Surrogate-model predictions

zinc-blende InP, carbon replacing a phosphorus atom next to an In_i interstitial; ML-HSE06; energy gain upon C_P(-1) + In_i(+1) → C_P–In_i(0) 0.87 eV
wurtzite ZnO, nearest-neighbor pair of sulfur replacing an oxygen atom and rhenium on the zinc site; surrogate HSE06; fixed-charge binding energy for Re_Zn(+1) + S_O(0) → Re_Zn–S_O(+1) 0.03 eV
4H-SiC, S substituting for Si beside Co at a Si site; ML-HSE06 (remark: shallow levels aren't counted); (-1/-2) level measured from the valence band maximum 3.1 eV
rock-salt MgO, Sn at a Mg site paired with the O vacancy; ML-HSE06; binding energy (positive if they attract) (Sn_Mg(+2) + v_O(+2) → Sn_Mg–v_O(+4)) -1.95 eV
HfZrO4 (Pc), one Re atom in place of a host Hf atom directly beside Sc substituting for Hf, an ordered alloy; surrogate HSE06 (remark: shallow levels aren't counted); ε(-1/-2) referenced to the valence band edge 4.71 eV
alpha-quartz silicon(IV) oxide (P3$_2$21), pair made of a Be atom occupying a Si lattice site and vanadium at an interstitial site; surrogate HSE06; pair binding energy ((Be$_{\mathrm{Si}}$-vanadium$_{\mathrm{i}}$)$^{+}$ from Be$_{\mathrm{Si}}^{-}$ + vanadium$_{\mathrm{i}}^{2+}$, energy released on pairing) 4.6 eV
monoclinic ZrO2, S_O-Cu_i complex; estimated HSE06; binding energy (positive if they attract) (between neutral defects) 0.66 eV
zinc-blende AlAs, Ge in place of one Al atom beside a F_As substitution; estimated HSE06; binding energy (attraction positive) for F_As(+1) + Ge_Al(+1) → F_As–Ge_Al(+2) 0.03 eV
polar orthorhombic HfO2, La on Hf's site next to W on Hf's site; ML-HSE06 (remark: shallow levels aren't counted); transition level above valence band (-5/-7) 5.92 eV
bixbyite In2O3, Ga occupying one In site immediately neighbouring B on the In sublattice; estimated HSE06; defect-pair binding energy for B_In(0) + Ga_In(0) → B_In–Ga_In(0) 0.03 eV
tetragonal rutile SnO2, Mg_Sn-Y_Sn complex; ML-estimated HSE06; binding energy (Fermi level at the valence band's top) 1.08 eV
diamond cubic Si (Fd-3m), 1NN complex of a single Fe interstitial with a single Na interstitial; surrogate HSE06; equilibrium binding energy at the valence band's top -0.25 eV
diamond, Zn substituting for C next to P at a site normally held by C; surrogate HSE06; binding energy (positive if they attract) (between neutral defects) 4.34 eV
anatase TiO2 (I41/amd), single La atom replacing Ti next to an interstitial H atom; estimated HSE06; stabilization energy of the pair in La_Ti(0) + H_i(+1) → La_Ti–H_i(+1) 0.02 eV
zinc-blende GaP, B_Ga-Na_i complex; ML-estimated HSE06; binding energy at E_F = the conduction band's bottom -0.02 eV
zircon (ZrSiO4), La on Zr's site next to Li on Si's site; estimated HSE06; association energy for La_Zr(-1) + Li_Si(+1) → La_Zr–Li_Si(0) 0.94 eV